Surrogate-model predictions

Pa-3 ZnSe2(100) on P42/mnm MgF2(110) by estimated r2SCAN+rVV10 => work of separation 0.39 J/m²
Ca2Si(100) (Pnma) deposited on AlTaO4(010) (Pbcn) by estimated r2SCAN+rVV10 => work of separation 1.35 J/m²
TmTl(111) (Pm-3m) deposited on SiTe2(0001) (P-3m1) by estimated r2SCAN+rVV10 => work of separation 1.98 J/m²
P-6m2 ZrTe(10-11) on Cmcm SrSn(010) by estimated r2SCAN+rVV10 => work of separation 1.37 J/m²
Pt(111)/rock salt-structured HfN(001) interface by estimated r2SCAN+rVV10 (remark: this method has passed no lab check, and failed one on pairs that react) => work of separation 4.55 J/m²
NbIr(101) (P4/mmm) deposited on TaRuSb(110) (F-43m) by estimated r2SCAN+rVV10 (remark: this method failed a lab check: work of separation) => work of separation 3.59 J/m²
Mg(0001) (P63/mmc) deposited on SrZrO3(110) (Pm-3m) by estimated r2SCAN+rVV10 (remark: this method failed a lab check: work of separation) => work of separation 1.09 J/m²
Fm-3m ScS(100) on P6/mmm MgB2(0001) by estimated r2SCAN+rVV10 => work of separation 3.09 J/m²
Fe(110) on Ti-ended Ti5Si3(10−11) (Mn5Si3 structure) by estimated r2SCAN+rVV10 (remark: this method has passed no lab check, and failed one on pairs that react) => work of separation 4.25 J/m²
CoAsS(100) (Pca21) deposited on WO3(001) (P4/nmm) by estimated r2SCAN+rVV10 => work of separation 0.84 J/m²
Pt3Sn(111) on YB2(10−11) (aluminium diboride structure) by estimated r2SCAN+rVV10 (remark: this method has passed no lab check, and failed one on pairs that react) => work of separation 3.24 J/m²
TmTl(110) (Pm-3m) deposited on Ba4As2O(101) (I4/mmm) by estimated r2SCAN+rVV10 (remark: this method failed a lab check: work of separation) => work of separation 1.09 J/m²
P42/mnm MoO2(101) on I4/m Hf5Te4(110) by estimated r2SCAN+rVV10 => work of separation 1.69 J/m²
YCu5(0001) (P6/mmm) deposited on Pt(111) (Fm-3m) by estimated r2SCAN+rVV10 => work of separation 5.15 J/m²
VB(010) (Cmcm) deposited on Al(100) (Fm-3m) by estimated r2SCAN+rVV10 => work of separation 3.7 J/m²
PdCoO2(01-12) (R-3m) deposited on LuMg(110) (Pm-3m) by estimated r2SCAN+rVV10 => work of separation 3.8 J/m²
YNi2(110) (Fd-3m) deposited on YGe(001) (Cmcm) by estimated r2SCAN+rVV10 => work of separation 2.77 J/m²
P63/mmc C(0001) on P42/mnm IrO2(101) by estimated r2SCAN+rVV10 => work of separation 0.42 J/m²
Pbam Y4C5(010) on Fm-3m YH2(111) by estimated r2SCAN+rVV10 => work of separation 2.38 J/m²
NbP(101) (I41md) deposited on W(110) (Im-3m) by estimated r2SCAN+rVV10 => work of separation 4.48 J/m²
MnPt(110) (P4/mmm) deposited on NdSe2(10-2) (P21/c) by estimated r2SCAN+rVV10 (remark: this method failed a lab check: work of separation) => work of separation 2.01 J/m²
Re(0001)/TaN-ended TaN(10−11) (tungsten carbide type) interface by estimated r2SCAN+rVV10 (remark: this method has passed no lab check, and failed one on pairs that react) => work of separation 4.07 J/m²
I4/mmm TiGa3(112) on P-42m AgIn5Se8(001) by estimated r2SCAN+rVV10 (remark: this method failed a lab check: work of separation) => work of separation 0.81 J/m²
SrTl(100) (Pm-3m) deposited on TmIn3(100) (Pm-3m) by estimated r2SCAN+rVV10 => work of separation 1.48 J/m²
P42/n Zr3Si(100) on R-3m LiPb(10-11) by estimated r2SCAN+rVV10 => work of separation 2.22 J/m²
NiAl(110) (Pm-3m) deposited on Ba2PbO4(110) (I4/mmm) by estimated r2SCAN+rVV10 (remark: this method failed a lab check: work of separation) => work of separation 1.97 J/m²
CaAg(010) (Cmcm) deposited on NaCl(100) (Fm-3m) by estimated r2SCAN+rVV10 (remark: this method failed a lab check: work of separation) => work of separation 0.4 J/m²
Ta3AlC2(0001) (P63/mmc) deposited on Ir2P(110) (Fm-3m) by estimated r2SCAN+rVV10 => work of separation 5.45 J/m²
Cmcm Sr3Sn2O7(100) on Pbca PdS2(001) by estimated r2SCAN+rVV10 => work of separation 0.55 J/m²
ScB12(100) (Fm-3m) deposited on HfC(100) (Fm-3m) by estimated r2SCAN+rVV10 => work of separation 3.17 J/m²
Cu3Au(111)/FeSi-structured RhSi(001) interface by estimated r2SCAN+rVV10 (remark: this method has passed no lab check, and failed one on pairs that react) => work of separation 2.71 J/m²
P63/mmc Co(0001) on C2/m Zn2V2O7(110) by estimated r2SCAN+rVV10 (remark: this method failed a lab check: work of separation) => work of separation 1.54 J/m²